ZnMnTeO6 (P312) | ML-r2SCAN+U (remark: without LO-TO splitting) | maximum zone-center phonon frequency (no LO-TO splitting): 714 cm⁻¹
Zn3BeSe4 (I-42m) | ML-r2SCANh (remark: without LO-TO splitting) | maximum zone-center phonon frequency (no LO-TO splitting): 472 cm⁻¹
AgNiF6 (P-1) | ML-PBEsol+U (remark: without LO-TO splitting) | maximum zone-center phonon frequency (no LO-TO splitting): 592 cm⁻¹
Rb2Mn(SeO3)2 (R-3m) | ML-r2SCAN+U (remark: without LO-TO splitting) | maximum zone-center phonon frequency (no LO-TO splitting): 816 cm⁻¹
BaTi28Tc26Pd4 (P4/mmm) | ML-r2SCAN (remark: without LO-TO splitting) | maximum zone-center phonon frequency (no LO-TO splitting): 346 cm⁻¹
CaZn15S16 (P3m1) | ML-r2SCAN (remark: without LO-TO splitting) | maximum zone-center phonon frequency (no LO-TO splitting): 367 cm⁻¹
BiPdTeN6 (P-31c) | ML-r2SCAN (remark: without LO-TO splitting) | maximum zone-center phonon frequency (no LO-TO splitting): 1417 cm⁻¹
MnNi3H32C16Cl8O8 (C2) | ML-r2SCAN+rVV10 (remark: without LO-TO splitting) | maximum zone-center phonon frequency (no LO-TO splitting): 3536 cm⁻¹